Machine-learning estimates, not calculations

- cubic dysprosium dihydride (111) covered by cubic lanthanum monotelluride (100): ML-estimated r2SCAN+rVV10 interfacial work of separation 0.96 J/m^2
- Pmmn Cu3Sn(100) on R-3 CrBr3(0001): ML-estimated r2SCAN+rVV10 (remark: this method failed a lab check: work of separation) interfacial work of separation 0.28 J/m^2
- Pm-3m YAg(111) on P63/mmc AlTi4N3(0001): ML-estimated r2SCAN+rVV10 interfacial work of separation 3.13 J/m^2
- I4/mmm KrF2(112) on Fm-3m GeTe(100): ML-estimated r2SCAN+rVV10 interfacial work of separation 1.7 J/m^2